Estimates, from a fitted model

ML-estimated Debye temperature [K]:
cubic Mn2Mo [Fd-3m, #227] | 440
SmY7O12 | 470
Rh2Sn2Sr | 240
GeIn7O8P | 340
Ga2Lu | 280
Lu0.71Sc0.29MnSi | 360
BaCoP | 290
BO8 | 270